Estimated by a model fitted to DFT

Task: estimate the ML-estimated r2SCAN+rVV10 result for tetragonal AlGaAs₂ (100) [zincblende (110)] with an antifluorite K₂Te (110) overlayer.
Answer: ideal work of separation (W_sep) 0.61 J m⁻²

Task: estimate the ML-estimated r2SCAN+rVV10 result for Nb₂C (011̄1) with a Co (0001) overlayer (remark: this method has passed no lab check, and failed one on pairs that react).
Answer: separation work 3.96 J m⁻²